Surrogate-model predictions

| crystal | symmetry | system | theory | remark | result |
|---|---|---|---|---|---|
| zinc-blende GaAs | - | Ag on Ga's site next to Zn on Ga's site | surrogate HSE06 | - | binding energy (positive if they attract) (Ag_Ga(-2) + Zn_Ga(-1) → Ag_Ga–Zn_Ga(-3)) -0.58 eV |
| α-BeO | - | nearest-neighbor pair of a K_i interstitial and carbon replacing an oxygen atom | ML-estimated HSE06 | - | energy lowering upon pairing, C_O(+2) + K_i(+1) → C_O–K_i(+3) -0.57 eV |
| 2H-AlN | - | Ca_Al-Li_i pair | surrogate HSE06 | - | neutral complex dissociation energy 5.43 eV |
| cubic In2O3 | - | nearest-neighbour pair of C occupying one In site and substitutional C on the O site | ML-HSE06 | - | binding energy evaluated at the conduction band's bottom 3.28 eV |
| hexagonal GaN | - | Ge_Ga-Fe_i pair | surrogate HSE06 | - | complex binding energy with E_F at the conduction band's bottom 0.02 eV |
| β-Ga2O3 | C2/m | substitutional C on the O site with a single O interstitial as its nearest neighbour | ML-estimated HSE06 | - | Fermi-level-dependent binding energy at the conduction band's bottom 0.32 eV |
| θ-Al2O3 | C2/m | Fe on Al's site next to a vacancy of O | ML-predicted HSE06 | - | binding energy (positive if they attract) (Fermi level at the valence band's top) -0.76 eV |
| rutile SnO2 | - | Si on Sn's site next to interstitial Cu | ML-HSE06 | - | pair binding energy (Si_Sn(0) + Cu_i(+1) → Si_Sn–Cu_i(+1)) 0.68 eV |
| HfO2 | Pca21 | nearest-neighbor pair of interstitial C and Cd in place of one Hf atom | ML-estimated HSE06 | - | pair binding energy (Cd_Hf(-2) + C_i(-2) → Cd_Hf–C_i(-4)) -0.23 eV |
| WSe2 | P63/mmc | interstitial Fe diffusion, bulk 2H, charge +3 | ML-r2SCAN | - | migration barrier 1.06 eV |
| 2H-MoS2 | - | Hf on Mo's site next to P on S's site | surrogate HSE06 | - | charge-neutral pair binding energy 0.4 eV |
| TiC | - | Ba_Ti–V_Ti complex, rock-salt | estimated r2SCAN | - | migration barrier 5.44 eV |
| quartz-type GeO2 | - | Sc on Ge's site next to Si on Ge's site | ML-estimated HSE06 | - | binding energy (positive if they attract) (Sc_Ge(-1) + Si_Ge(0) → Sc_Ge–Si_Ge(-1)) 0.11 eV |
| β-Si3N4 | - | Al substituting for Si next to Cd replacing a Si atom | ML-HSE06 | shallow levels aren't counted | ε(-1/-2) above the valence band maximum 1.43 eV |
| MgO | Fm-3m | Mn interstitial directly beside substitutional Sn on the Mg site | estimated HSE06 | shallow levels aren't counted | (+2/+1) level measured from the valence band maximum 4.1 eV |
| Ge | - | Si on interstitial sites with charge 0, diamond-cubic | ML-predicted r2SCAN | - | migration energy 0.64 eV |
| Hf0.5Zr0.5O2 in hafnia's polar orthorhombic form, with Hf and Zr in alternate (001) planes | - | Ag_Hf-Be_i complex | ML-estimated HSE06 | - | binding energy of the pair in charge state +2 0.64 eV |
| wurtzite ZnO | - | one F atom in an interstitial position as a nearest neighbour of one Si atom in place of a host Zn atom | ML-predicted HSE06 | - | energy released by the reaction Si_Zn(+2) + F_i(-1) → Si_Zn–F_i(+1) 1.07 eV |
| zinc-blende CdTe | - | complex of a single Zn atom replacing Cd and a single Ti atom replacing Cd at nearest-neighbour separation | ML-estimated HSE06 | - | binding energy of the 0 complex 0.04 eV |
| anatase TiO2 | - | Cu_i defect immediately neighbouring the Cu interstitial | surrogate HSE06 | - | binding energy, neutral complex from neutral partners 0.16 eV |
| crystalline InGaZnO4, with Ga and Zn ordered in rows | - | Al on In's site next to S on O's site | ML-estimated HSE06 | - | pair binding energy at total charge 0 0.2 eV |
| BN | F-43m | substitutional Sb on the B site adjacent to a vacancy left by a missing B atom | ML-predicted HSE06 | - | equilibrium binding energy at the valence band's top 1.58 eV |
| α-quartz SiO2 | - | N_O-Zn_Si pair | surrogate HSE06 | - | binding energy with the Fermi level at the conduction band's bottom -1.99 eV |
| monoclinic ZrO2 | P21/c | V_O-Co_i complex | estimated HSE06 | - | binding energy (positive if they attract) (v_O(+1) + Co_i(0) → v_O–Co_i(+1)) 1.01 eV |
| C | Fd-3m | antimony hopping via vacancies, diamond-cubic, on C's site, paired with a vacancy of C, charge -2 | ML-estimated r2SCAN | - | hopping barrier for long-range diffusion 9.08 eV |
| silicon | - | interstitial Mn next to the P_Si substitutional defect | estimated HSE06 | - | stabilization energy of the pair in P_Si(+1) + Mn_i(0) + e⁻ → P_Si–Mn_i(0) 0.38 eV |
| LiTaO3 | - | interstitial Ga in the +1 charge state, rhombohedral | ML-r2SCAN | - | migration barrier 0.94 eV |
| zinc-blende GaP | - | C interstitial and one Be atom in place of a host Ga atom on neighbouring sites | ML-estimated HSE06 | shallow levels aren't counted | position of the +1/0 level above the VBM 0.65 eV |
| litharge-type SnO | - | Bi interstitial in charge state +3 | estimated HSE06 | - | long-range migration barrier 1.09 eV |
| cubic InP | F-43m | Si replacing an In atom paired with a Cl interstitial | surrogate HSE06 | - | fixed-charge binding energy for Si_In(+1) + Cl_i(+1) → Si_In–Cl_i(+2) 0.01 eV |
| 2H-WS2 | - | complex of Be at the W position and a vanadium interstitial | ML-predicted HSE06 | shallow levels aren't counted | (-/2-) thermodynamic transition level above the valence band edge 1.5 eV |
| 4H-SiC | P63mc | interstitial Li atom and the Si monovacancy on neighbouring sites | ML-HSE06 | shallow levels aren't counted | transition level below conduction band (-1/-2) 1.1 eV |